Rough figures, taken from calculations and perturbed at random.

The relative energy of the interface interstitial (main interface site as zero) for interstitial H at the Ge/Si(001) interface (incorporated dose: 1.69x10^14 at/cm2), according to approximate DFT (r2SCAN), is 0.03 eV.
For the impurity energy on the Ga sublattice in the fourth atomic plane of GaSb, referenced to the principal interfacial site for Si incorporated on the Ga sublattice at the InAs-on-GaSb(001) interface (incorporated dose: 1.33x10^14 at/cm2), the approximate DFT (r2SCAN) value is about 0.0 eV.
In the case of the Si0.75Ge0.25/Si(001) heterostructure with an interfacial Ge or Si atom replaced by Sb (incorporated dose: 1.69x10^14 at/cm2) (remark: the alloy is an ordered stand-in), the E_rel (substitutional, Si atomic layer 2, main interface site = 0) from approximate DFT (r2SCAN) is 0.0 eV.
Turning to Pb substituting for Ge or Si at the Ge/Si(111) heterointerface (incorporated dose: 1.95x10^14 at/cm2), the approximate DFT (r2SCAN) E(Si site, interior of Si) − E(main interface site) amounts to about 0.04 eV.
With the approximate DFT (r2SCAN) functional, the ΔE (interstitial in Si bulk minus main interface site) for the Si0.5Ge0.5/Si(111) interface containing H interstitials (incorporated dose: 1.95x10^14 at/cm2) (remark: the alloy is an ordered stand-in) works out to -0.08 eV.
For Zn in place of Ga or In at the interface of In0.25Ga0.75As on GaAs(001) (1.56×10¹⁴ per cm²), the energy difference ΔE (Ga site in the 2nd In0.25Ga0.75As atomic plane minus main interfacial site) at the approximate DFT (r2SCAN) level of theory is 0.0 eV.
What does approximate DFT (r2SCAN) give for the energy change on moving the impurity from the main interface site to the Ge site in the bulk of Si0.5Ge0.5 of the Si0.5Ge0.5/Si(001) heterostructure with an interfacial Ge or Si atom replaced by Bi (incorporated dose: 1.69x10^14 at/cm2) (remark: the alloy is an ordered stand-in)? 0.0 eV.
Density functional theory with approximate hybrid DFT (HSE06) puts the energy of an interstitial in Al0.25Ga0.75N away from the interface, relative to the main interface site for an interstitial fluorine atom at the interface of Al0.25Ga0.75N grown on (0001)-oriented GaN (incorporated dose: 2.85x10^14 at/cm2) at 0.04 eV.
Density functional theory with approximate hybrid DFT (HSE06) puts the energy difference ΔE (Ge site in the 2nd Si0.5Ge0.5 atomic plane minus main interfacial site) for Te in place of Ge or Si at the interface of Si0.5Ge0.5 on Si(110) (1.19×10¹⁴ per cm²) (remark: the alloy is an ordered stand-in) at about 0.01 eV.
Checked the approximate hybrid DFT (HSE06) energy difference ΔE (N site in the 2nd GaN atomic plane minus main interfacial site) for Te in place of N at the interface of Al0.25Ga0.75N on GaN(0001) (2.85×10¹⁴ per cm²) and got 0.0 eV.
For a system consisting of Ga substituting for Ge or Si at the Ge/Si(111) heterointerface (incorporated dose: 1.95x10^14 at/cm2), the approximate DFT (r2SCAN) solute energy relative to the main interface site (Si site, third atomic layer on the Si side) is 0.4 eV.
